Estimates, from a fitted model

# ML-estimated thermal conductivity λ [W/(cm K)]; ML-estimated formation enthalpy [eV/atom]; ML-estimated atomic volume Ω [Å³]
NdN2Y2: 0.22 -1.51 18.9
Ba4YAl3O10: 0.015 -3.40 15.9
Nb$_{4}$SiS$_{4}$: 0.035 -1.10 17.8
RbBiOF$_{2}$: 0.009 -2.24 18.9
Nd$_{6}$Zr$_{9}$TiO$_{29}$: 0.017 -3.76 13.3
Mg0.3Be0.7Se: 0.10 -1.07 19.4
AlH$_{3}$Br$_{2}$O$_{8}$: 0.017 -0.82 12.0
W$_{2}$Te$_{5}$: 0.033 -0.09 27